Values estimated by a neural network for possibly hypothetical materials (not simulated directly)

When the In0.3125Ga0.6875As0.75Sb0.25/ZnMgS (Zn content 87.5%) interface on InP(001) is calculated with ML-HSE06 + SOC (remark: this method failed a lab check), the conduction band offset of the second layer with respect to the first layer is 0.48 eV.
When the GaAsSb (Sb content 25%)/GaAsSb (Sb content 50%) interface on AlP(001) is calculated with ML-HSE06 + SOC (remark: this method failed a lab check), the conduction band offset of the second layer with respect to the first layer is -0.05 eV.